monoclinic Cr₃Ta₄La₆C₂ in Cm, #8 by ML-r2SCAN => theoretical density 8.3 g/cm3
triclinic Mg₆La₃Cs₃Br₁₆Cl₈ in P1̄, #2 by ML-r2SCAN+rVV10 shifted to the HSE06 gap => double refraction at long wavelengths 0.021